Estimated by a model fitted to DFT

* Fm-3m Ac(111) on I-42d SiO2(110): ML-estimated r2SCAN+rVV10 (remark: this method failed a lab check: work of separation) work of separation per unit area 2.5 J m-2